Estimates for ideal, clean interfaces

| compound | functional | remark | separation work [J/m2] |
|---|---|---|---|
| orthorhombic NiGe(011)/trigonal Cs₂PtC₂(112̄0) interface | ML-estimated r²SCAN+rVV10 | this method failed a lab check: work of separation | 1.11 |
| tetragonal MoSi₂(101)/orthorhombic Y₄C₅(100) interface | ML-estimated r²SCAN+rVV10 | - | 2.06 |